Estimates, from a fitted model

Columns: ML-estimated bandgap [eV]; ML-estimated fusion temperature [K]; ML-estimated atomic volume [Å^3]; ML-estimated thermal conductivity [W/m·K]
Sr2Ni0.5Zn0.5TeO6: 3.81, 1800, 12.55, 2.0
aluminum lanthanum nitride (Al0.88La0.12N): 4.62, 2300, 11.40, 5.4
gallium chromium oxide (Ga0.9Cr1.1O3): 3.16, 2200, 9.85, 6.6
magnesium zinc tungsten oxide (Mg0.5Zn0.5WO4): 4.03, 1500, 11.06, 3.0
KNdGeS4: 3.16, 1300, 25.9, 1.2
InGa4N4.75C0.25: 2.54, 1900, 12.13, 18
scandium yttrium gadolinium oxide (Sc0.06Y0.94GdO3) (space group P-3m1): 5.72, 2400, 14.38, 2.5
sodium gallium copper selenide (NaGa2CuSe4): 1.88, 1100, 23.8, 1.6